Neural-network predictions for possibly hypothetical materials:

With ML-r²SCAN+rVV10, we obtain for BeBr2 (beryllium bromide) (#137) a predicted band gap of 4.8 eV.